ML estimates for known or invented materials (not calculations).

We ran ML-r²SCAN+rVV10 with HSE06 band edges on Ibam Ba2ZnBi2(010) on Immm CsS(010) and found that its valence offset (film less substrate) is 1.98 eV.
When cubic Cu<sub>3</sub>NbS<sub>4</sub> (100) covered by tetragonal AgInS<sub>2</sub> (110), coincidence cell 2 is calculated with ML-r²SCAN+rVV10 with HSE06 band edges, the valence offset (film less substrate) is -0.05 eV.
When rhombohedral ZnGeO<sub>3</sub> (0001) covered by cubic BaO (100) is calculated with ML-r²SCAN+rVV10 with HSE06 band edges, the valence offset (film less substrate) is 2.25 eV.
When cubic GaAs (110) covered by wurtz-stannite AgCd<sub>2</sub>GaS<sub>4</sub> (010) is calculated with ML-r²SCAN+rVV10 with HSE06 band edges, the valence offset (film less substrate) is -1.24 eV.
When hexagonal MoTe<sub>2</sub> (0001) covered by B1 LiF (100) is calculated with ML-r²SCAN+rVV10 with HSE06 band edges, the valence offset (film less substrate) is -4.39 eV.
When cubic SnTe (100) covered by rhombohedral CaMgC<sub>2</sub>O<sub>6</sub> (10-14), coincidence cell 2 is calculated with ML-r²SCAN+rVV10 with HSE06 band edges, the valence offset (film less substrate) is -4.24 eV.
We ran ML-r²SCAN+rVV10 with HSE06 band edges on bixbyite Lu<sub>2</sub>O<sub>3</sub> (110) covered by orthorhombic Sb<sub>2</sub>S<sub>3</sub> (100) and found that its valence offset (film less substrate) is 1.69 eV.
We ran ML-r²SCAN+rVV10 with HSE06 band edges on hexagonal WS<sub>2</sub> (0001) covered by cubic InSb (110) and found that its valence offset (film less substrate) is 0.75 eV.
We ran ML-r²SCAN+rVV10 with HSE06 band edges on tetragonal Cu<sub>2</sub>ZnGeSe<sub>4</sub> (001) covered by cubic GaP (100) and found that its valence offset (film less substrate) is 0.50 eV.
We ran ML-r²SCAN+rVV10 with HSE06 band edges on cubic ZrO<sub>2</sub> (111) covered by orthorhombic BaNb<sub>2</sub>O<sub>6</sub> (010) and found that its valence offset (film less substrate) is -0.42 eV.
When cubic GaP (110) covered by α-GaF<sub>3</sub> (01-12) is calculated with ML-r²SCAN+rVV10 with HSE06 band edges, the valence offset (film less substrate) is -5.76 eV.
When monoclinic LuNbO<sub>4</sub> (110) covered by orthorhombic Ag<sub>5</sub>SbS<sub>4</sub> (010), coincidence cell 3 is calculated with ML-r²SCAN+rVV10 with HSE06 band edges, the valence offset (film less substrate) is 1.49 eV.
When cubic TiCoSb (110) covered by monoclinic HfS<sub>3</sub> (001) is calculated with ML-r²SCAN+rVV10 with HSE06 band edges, the valence offset (film less substrate) is -0.84 eV.
When t-HfO<sub>2</sub> (001) covered by orthorhombic Sr<sub>2</sub>Nb<sub>2</sub>O<sub>7</sub> (010) is calculated with ML-r²SCAN+rVV10 with HSE06 band edges, the valence offset (film less substrate) is -0.07 eV.
When cubic SrTiO<sub>3</sub> (110) covered by trigonal CaZn<sub>2</sub>P<sub>2</sub> (10-11) is calculated with ML-r²SCAN+rVV10 with HSE06 band edges, the valence offset (film less substrate) is 3.17 eV.
We ran ML-r²SCAN+rVV10 with HSE06 band edges on hexagonal YCuO<sub>2</sub> (11-20) covered by cubic ZnAl<sub>2</sub>O<sub>4</sub> (100) and found that its valence offset (film less substrate) is -2.22 eV.
When tetragonal MgF<sub>2</sub> (101) covered by tetragonal BaCu<sub>2</sub>O<sub>2</sub> (001) is calculated with ML-r²SCAN+rVV10 with HSE06 band edges, the valence offset (film less substrate) is 5.27 eV.
We ran ML-r²SCAN+rVV10 with HSE06 band edges on rhombohedral double perovskite Ba<sub>2</sub>BiSbO<sub>6</sub> (01-12) covered by tetragonal SrWO<sub>4</sub> (001), coincidence cell 3 and found that its valence offset (film less substrate) is -3.11 eV.
When monoclinic TaON (100) covered by antifluorite K<sub>2</sub>S (110) is calculated with ML-r²SCAN+rVV10 with HSE06 band edges, the valence offset (film less substrate) is 0.79 eV.
When R-3m RbSmS2(10-14) on Pa-3 SrN2O6(100) is calculated with ML-r²SCAN+rVV10 with HSE06 band edges (remark: 4f levels left out), the valence offset (film less substrate) is 3.81 eV.
When ScPtAs (110) [F-43m] covered by tetragonal CuGaSe<sub>2</sub> (110) is calculated with ML-r²SCAN+rVV10 with HSE06 band edges, the valence offset (film less substrate) is -1.05 eV.
When P42/nmc ZrO2(001) on I-42m Cu2CdGeSe4(001) is calculated with ML-r²SCAN+rVV10 with HSE06 band edges, the valence offset (film less substrate) is -3.90 eV.
We ran ML-r²SCAN+rVV10 with HSE06 band edges on R-3m MgAl2Se4(0001) on Pnma SnSe(100), fit 2 and found that its valence offset (film less substrate) is -0.79 eV.
We ran ML-r²SCAN+rVV10 with HSE06 band edges on Pnnm FeP2(101) on Cmcm TlI(010), fit 3 and found that its valence offset (film less substrate) is 0.49 eV.